Approximate values from a learned model for known or invented materials (not calculations)

Calculations on Ag3 Cs1 S2 (space group C2/m, monoclinic) with ML-r²SCAN + SOC yield a conduction-electron spin splitting of 0 meV.
Calculations on Au1 Br4 Li1 (space group P2<sub>1</sub>/c, monoclinic) with ML-r²SCAN + SOC yield a conduction-electron spin splitting of 0 meV.
Calculations on C<sub>13</sub>H<sub>13</sub>OP (space group Pc, monoclinic) with ML-r²SCAN + SOC yield a conduction-electron spin splitting of 0 meV.
Calculations on C<sub>5</sub>H<sub>7</sub>NO (space group P2<sub>1</sub>/c, monoclinic) with ML-r²SCAN + SOC yield a conduction-electron spin splitting of 0 meV.
Calculations on Ba1 H4 Hf4 O6 (space group P2<sub>1</sub>2<sub>1</sub>2<sub>1</sub>, orthorhombic) with ML-r²SCAN + SOC yield a conduction-electron spin splitting of 19 meV.
With ML-r²SCAN + SOC, we obtain for Al3 H3 Na2 O12 U1 Zr1 (space group Fm-3m, cubic) a conduction-electron spin splitting of 0 meV.
Calculations on Ba1 F8 Hf1 In2 (space group P2/m, monoclinic) with ML-r²SCAN + SOC yield a conduction-electron spin splitting of 0 meV.
Calculations on Ge2 N5 (space group P-1, triclinic) with ML-r²SCAN + SOC yield a conduction-electron spin splitting of 0 meV.
Calculations on Zn2Ga2O5 (space group R3m) with ML-r²SCAN + SOC yield a conduction-electron spin splitting of 0 meV.
With ML-r²SCAN + SOC, we obtain for Ca3 F3 S1 (space group R-3, rhombohedral) a conduction-electron spin splitting of 0 meV.
Calculations on Ag3 As2 Cs1 Na2 (space group R-3m, rhombohedral) with ML-r²SCAN + SOC yield a conduction-electron spin splitting of 0 meV.
Calculations on Na2 O2 Se2 Te1 (space group C2/m, monoclinic) with ML-r²SCAN + SOC yield a conduction-electron spin splitting of 0 meV.
With ML-r²SCAN + SOC, we obtain for Al1 Be3 Cd3 S10 Ta1 (space group P1, triclinic) a conduction-electron spin splitting of 1 meV.
Calculations on N2 Nb3 O14 Sr2 Ta3 (space group P-1, triclinic) with ML-r²SCAN + SOC yield a conduction-electron spin splitting of 0 meV.
With ML-r²SCAN + SOC, we obtain for Cs3Mg4Ga2P6 (space group P1) a conduction-electron spin splitting of 0 meV.
With ML-r²SCAN + SOC, we obtain for Br6 I1 Nb3 S1 (space group P3m1, trigonal) a conduction-electron spin splitting of 2 meV.
With ML-r²SCAN + SOC, we obtain for Fr1 Ge1 Sb1 Te3 (space group P3m1, trigonal) a conduction-electron spin splitting of 16 meV.
Calculations on Ag3 Np1 S4 (space group Pmn2<sub>1</sub>, orthorhombic) with ML-r²SCAN + SOC yield a conduction-electron spin splitting of 4 meV.
Calculations on NaTlCdO3 (space group P21/m) with ML-r²SCAN + SOC yield a conduction-electron spin splitting of 0 meV.
Calculations on Na2Cd12S15 (space group P1) with ML-r²SCAN + SOC yield a conduction-electron spin splitting of 0 meV.
With ML-r²SCAN + SOC, we obtain for Cs2 Ga2 P5 Se1 Y1 (space group C2, monoclinic) a conduction-electron spin splitting of 0 meV.
With ML-r²SCAN + SOC, we obtain for O6 Rb1 Ti2 Y1 (space group C2/c, monoclinic) a conduction-electron spin splitting of 0 meV.
Calculations on Cs7KLi4I12 (space group P-3m1) with ML-r²SCAN + SOC yield a conduction-electron spin splitting of 0 meV.
Calculations on As4 In3 Y1 (space group P-43m, cubic) with ML-r²SCAN + SOC yield a conduction-electron spin splitting of 0 meV.
With ML-r²SCAN + SOC, we obtain for B1 Be2 Ga3 O8 (space group R3, rhombohedral) a conduction-electron spin splitting of 0 meV.
With ML-r²SCAN + SOC, we obtain for At1 Na1 O3 (space group R3m, rhombohedral) a conduction-electron spin splitting of 145 meV.
With ML-r²SCAN + SOC, we obtain for Br3 Cl2 K6 O9 Pa3 (space group Pmmn, orthorhombic) a conduction-electron spin splitting of 0 meV.
With ML-r²SCAN + SOC, we obtain for Ag1 Hf1 In1 Te3 (space group P2<sub>1</sub>/m, monoclinic) a conduction-electron spin splitting of 0 meV.
With ML-r²SCAN + SOC, we obtain for Ca1 H6 N2 O10 Re2 Zr1 (space group P-1, triclinic) a conduction-electron spin splitting of 0 meV.
With ML-r²SCAN + SOC, we obtain for Al3 As16 Ga4 In9 (space group P-43m, cubic) a conduction-electron spin splitting of 0 meV.
Calculations on Br6 K2 Na1 Y1 (space group P2<sub>1</sub>/c, monoclinic) with ML-r²SCAN + SOC yield a conduction-electron spin splitting of 0 meV.
With ML-r²SCAN + SOC, we obtain for Ca3 Ge2 Hf1 O9 (space group P2<sub>1</sub>/c, monoclinic) a conduction-electron spin splitting of 0 meV.